Estimated by a model fitted to DFT

| Crystal | Theory | Remark | Reversible work per unit area to separate the interface into two free surfaces [J m⁻²] |
|---|---|---|---|
| Cr(110) bonded to diamond-type C(001) | ML-r2SCAN+rVV10 | this method failed its lab check | 3.88 |